Surrogate-model predictions

Pm-3m SrMg(111) on P63/m Ba4Ta2O9(0001) by ML-estimated r2SCAN+rVV10 (remark: this method failed a lab check: work of separation) → ideal work of separation (W_sep) 1.05 J/m²
Cmcm Pd3S(110)/Im-3m Ra(110) stack by ML-estimated r2SCAN+rVV10 → ideal work of separation (W_sep) 2.53 J/m²
Al(001)/antifluorite-type Li2O(111) interface by ML-estimated r2SCAN+rVV10 (remark: this method failed a lab check: a work of adhesion's change between two substrates) → separation work 0.45 J/m²
Fd-3m PrMg2(100) on P4/nmm NaMgAs(101) by ML-estimated r2SCAN+rVV10 (remark: this method failed a lab check: work of separation) → ideal work of separation (W_sep) 1.19 J/m²
Pm-3m LuMg(100) on R-3m Bi4Se3(0001) by ML-estimated r2SCAN+rVV10 → ideal work of separation (W_sep) 3.68 J/m²
P3_121 Te(10-10)/Im-3 IrAs3(110) stack by ML-estimated r2SCAN+rVV10 → ideal work of separation (W_sep) 1.34 J/m²
Pm-3m YbHg(110)/Pnma TiB(210) stack by ML-estimated r2SCAN+rVV10 → ideal work of separation (W_sep) 2.17 J/m²
P6_3/mcm Zr5Ge3(10-10)/F-43m TiCoSb(110) stack by ML-estimated r2SCAN+rVV10 (remark: this method failed a lab check: work of separation) → ideal work of separation (W_sep) 3.19 J/m²
P-6m2 WC(10-10)/P6_3/mmc Ti(10-10) stack by ML-estimated r2SCAN+rVV10 → ideal work of separation (W_sep) 5.97 J/m²
Pd(111)/CuAl2-type W2B(101) interface by ML-estimated r2SCAN+rVV10 (remark: this method has passed no lab check, and failed one on pairs that react) → separation work 4.8 J/m²
P63/mmc LiO(0001) on Cmc21 Mg2PN3(100) by ML-estimated r2SCAN+rVV10 → ideal work of separation (W_sep) 1.21 J/m²
Pnma YCrO3(110)/R-3c RhF3(01-12) stack by ML-estimated r2SCAN+rVV10 → ideal work of separation (W_sep) 2.03 J/m²